crystal  functional  remark  work of separation (WoS) [J m-2]
Pb(111) on B-ended W2B(001) (CuAl2 structure)  ML-r2SCAN+rVV10  this method failed a lab check  1.47
Pt3Sn (111)/4H-type SiC (10−10) stack  ML-r2SCAN+rVV10  this method failed a lab check  3.24
Zn(0001) on Ti-ended Ti2SC(0001) (211 MAX structure)  ML-r2SCAN+rVV10  this method failed a lab check  3.41
Zn (0001)/Y2Si2O7 (111) stack  ML-r2SCAN+rVV10  this method failed a lab check  0.57
Bi(0001) on La2SiO5(−101) (X1 oxyorthosilicate structure)  ML-r2SCAN+rVV10  this method failed a lab check  0.36
Pt (111)/ZnTiO3 (10−14) stack  ML-r2SCAN+rVV10  this method failed a lab check  1.22
Ta(110) on ScN(001) (rock salt structure)  ML-r2SCAN+rVV10  this method failed a lab check  2.22
CuAu (101)/LiYF4 (101) stack  ML-r2SCAN+rVV10  this method failed a lab check  0.42
Cu3Au (111)/IrSi (010) stack  ML-r2SCAN+rVV10  this method failed a lab check  3.16
Sb (0001)/Mo2N (001) stack  ML-r2SCAN+rVV10  this method failed a lab check  1.41
CuZn (110)/V-terminated V2AlC (0001) stack  ML-r2SCAN+rVV10  this method failed a lab check  4.14
Pb (001)/B-terminated NbB2 (0001) stack  ML-r2SCAN+rVV10  this method failed a lab check  1.52